{"compound": "As2Se3", "space_group": "C2/m", "system": "Mo on As's site", "method": "ML-r²SCAN+rVV10 with HSE06 band edges", "remark": "further charges may be stable", "trap level Et − Ev (1+/0) [eV]": 0.44}
{"compound": "Be2GeSiP4", "space_group": "I-4", "system": "C on Si's site", "method": "ML-r²SCAN with HSE06 band edges", "remark": "further charges may be stable", "trap level Et − Ev (1+/0) [eV]": 0.01}
{"compound": "AgScSi₂O₆", "space_group": "P3̄1c", "system": "As_O center", "method": "ML-HSE06", "remark": "further charges may be stable", "trap level Et − Ev (1+/0) [eV]": 1.48}
{"compound": "La₄Zr₃Se₁₂", "space_group": "P1", "system": "V_Se center", "method": "ML-r²SCAN with HSE06 band edges", "remark": "further charges may be stable", "trap level Et − Ev (1+/0) [eV]": 1.28}
{"compound": "MgLa₂Al₂O₇", "space_group": "I4/mmm", "system": "Si_Al center", "method": "ML-HSE06", "remark": "further charges may be stable", "trap level Et − Ev (1+/0) [eV]": 4.39}
{"compound": "Sc₆SeO₁₂", "space_group": "R3̄", "system": "V_Se center", "method": "ML-r²SCAN with HSE06 band edges", "remark": "further charges may be stable", "trap level Et − Ev (1+/0) [eV]": 1.67}
{"compound": "copper gallium sulfide", "space_group": "I4̄2d", "system": "Ni_Cu center", "method": "ML-DD-RSH-CAM", "remark": "further charges may be stable", "trap level Et − Ev (1+/0) [eV]": 1.70}
{"compound": "GaO2", "space_group": "P1", "system": "Al on O's site", "method": "ML-DD-RSH-CAM", "remark": "further charges may be stable", "trap level Et − Ev (1+/0) [eV]": 3.74}
{"compound": "CuZn₃InSe₅", "space_group": "P1", "system": "Al_Zn center", "method": "ML-DD-RSH-CAM", "remark": "further charges may be stable", "trap level Et − Ev (1+/0) [eV]": 2.17}
{"compound": "P₂Te₂O₉", "space_group": "Cc", "system": "Cl_O center", "method": "ML-HSE06", "remark": "further charges may be stable", "trap level Et − Ev (1+/0) [eV]": 3.77}
{"compound": "potassium hexafluoroaluminate", "space_group": "I4/m", "system": "V_K center", "method": "ML-DD-RSH-CAM", "remark": "further charges may be stable", "trap level Et − Ev (1+/0) [eV]": 2.17}
{"compound": "RbBi(CO₃)₂", "space_group": "P2₁", "system": "Oᵢ center", "method": "ML-HSE06", "remark": "further charges may be stable", "trap level Et − Ev (1+/0) [eV]": 0.89}
{"compound": "NaBaBr₃O₉", "space_group": "P2₁2₁2₁", "system": "Naᵢ center", "method": "ML-HSE06", "remark": "further charges may be stable", "trap level Et − Ev (1+/0) [eV]": 3.59}
{"compound": "PdSrS₃", "space_group": "C2/m", "system": "V_Pd center", "method": "ML-HSE06", "remark": "further charges may be stable", "trap level Et − Ev (1+/0) [eV]": 0.53}
{"compound": "Zn₃GaN₃", "space_group": "P6₃/m", "system": "V_N center", "method": "ML-HSE06", "remark": "further charges may be stable", "trap level Et − Ev (1+/0) [eV]": 1.33}
{"compound": "fischesserite (Ag₃AuSe₂)", "system": "Hᵢ center", "method": "ML-r²SCAN with HSE06 band edges", "remark": "further charges may be stable", "trap level Et − Ev (1+/0) [eV]": 0.88}
{"compound": "Mg2Si2As3P", "space_group": "C2", "system": "Fe on Mg's site", "method": "ML-r²SCAN with HSE06 band edges", "remark": "further charges may be stable", "trap level Et − Ev (1+/0) [eV]": 0.28}
{"compound": "ruthenium ditelluride", "space_group": "P6₃/mmc", "system": "Ru_Te center", "method": "ML-r²SCAN+rVV10 with HSE06 band edges", "remark": "further charges may be stable", "trap level Et − Ev (1+/0) [eV]": 0.35}
{"compound": "Cs₃TlTh₂Te₆", "space_group": "C2/m", "system": "F_Te center", "method": "ML-r²SCAN+rVV10 with HSE06 band edges", "remark": "further charges may be stable", "trap level Et − Ev (1+/0) [eV]": 1.57}
{"compound": "Ba₈AcGaSi₄Se₄S₅", "space_group": "P1̄", "system": "B_Ac center", "method": "ML-DD-RSH-CAM", "remark": "further charges may be stable", "trap level Et − Ev (1+/0) [eV]": 0.66}
{"compound": "Sc₂SeS₂", "space_group": "Immm", "system": "F_Se center", "method": "ML-DD-RSH-CAM", "remark": "further charges may be stable", "trap level Et − Ev (1+/0) [eV]": 2.46}
{"compound": "AgZn2GaSe4", "space_group": "I-42m", "system": "Ga on Zn's site", "method": "ML-r²SCAN with HSE06 band edges", "remark": "further charges may be stable", "trap level Et − Ev (1+/0) [eV]": 1.82}
{"compound": "zinc oxide", "space_group": "P6₃mc", "system": "Hᵢ center", "method": "ML-r²SCAN with HSE06 band edges", "remark": "further charges may be stable", "trap level Et − Ev (1+/0) [eV]": 2.47}
{"compound": "magnesium ditelluride", "space_group": "Pa3̄", "system": "H_Te center", "method": "ML-HSE06", "remark": "further charges may be stable", "trap level Et − Ev (1+/0) [eV]": 0.30}
{"compound": "Y₃Au₃Sb₄", "space_group": "I4̄3d", "system": "Sc_Y center", "method": "ML-HSE06", "remark": "further charges may be stable", "trap level Et − Ev (1+/0) [eV]": 0.01}
{"compound": "ScNbO4", "space_group": "P2/c", "system": "interstitial H", "method": "ML-r²SCAN with HSE06 band edges", "remark": "further charges may be stable", "trap level Et − Ev (1+/0) [eV]": 4.29}
{"compound": "MgMoS₄", "space_group": "I4₁/a", "system": "W_Mg center", "method": "ML-r²SCAN with HSE06 band edges", "remark": "further charges may be stable", "trap level Et − Ev (1+/0) [eV]": 1.28}
{"compound": "InGeO3", "space_group": "P-31m", "system": "Cl on O's site", "method": "ML-DD-RSH-CAM", "remark": "further charges may be stable", "trap level Et − Ev (1+/0) [eV]": 3.88}
{"compound": "LaBiO₄", "space_group": "C2/c", "system": "Te_Bi center", "method": "ML-r²SCAN with HSE06 band edges", "remark": "further charges may be stable", "trap level Et − Ev (1+/0) [eV]": 2.31}
{"compound": "Ag₂CdSnSe₂S₂", "space_group": "Fmm2", "system": "H_Se center", "method": "ML-HSE06", "remark": "further charges may be stable", "trap level Et − Ev (1+/0) [eV]": 0.82}
{"compound": "RbMg₄P₃", "space_group": "P4/mmm", "system": "Si_Mg center", "method": "ML-r²SCAN+rVV10 with HSE06 band edges", "remark": "further charges may be stable", "trap level Et − Ev (1+/0) [eV]": 1.48}
{"compound": "HgZn₂Se₃", "space_group": "Cc", "system": "Hᵢ center", "method": "ML-r²SCAN+rVV10 with HSE06 band edges", "remark": "further charges may be stable", "trap level Et − Ev (1+/0) [eV]": 1.39}